Estimates, from a fitted model

O$_{5}$STe (Pbcm): ML-estimated formation enthalpy = -1.32 eV per atom